According to an ML model of a dielectric-dependent hybrid + SOC, the junction between BaSnO₃ and K₀.₅Na₀.₅NbO₃ on a (001) LaAl₀.₂₅In₀.₇₅O₃ substrate (remark: this method failed a lab check) has a conduction band offset of K₀.₅Na₀.₅NbO₃ with respect to BaSnO₃ of 0.12 eV. According to ML-r²SCAN+rVV10 with HSE06 band edges, a La(111)/ZrO₂(−111) (baddeleyite type) stack has an n-SBH of 0.84 eV. According to ML-r²SCAN+rVV10, the RuAl(110)–ML SnS interface has an unrelaxed W_sep of 2.47 J/m^2. At the ML-r2SCAN level, the Ta₃V/a-Al₂O₃ interface (remark: a learned potential made the glass) shows a rigid work of separation of 3.13 J/m^2. At the ML-HSE06 level, RaPd(IO₃)₄ (space group P1, triclinic) shows an estimated band gap E_g of 3.72 eV. According to ML-r²SCAN+rVV10, Y10Th5Cd3Se12 (space group Immm) has an estimated band gap E_g of 0.00 eV. According to ML-r²SCAN+rVV10, amorphous Y45Si31B24 oxide (remark: a learned potential made the glass) has an E_form of -3.32 eV/atom. At the ML-r2SCAN level, the crystalline Ta/a-HfSiO₄ interface (remark: a learned potential made the glass; this method failed a lab check) shows an effective work function of 4.08 eV.